ML-r2SCAN + spin-orbit coupling gives La(HCO2)3 (space group R3m) a conduction band spin-splitting energy of 0.1 meV.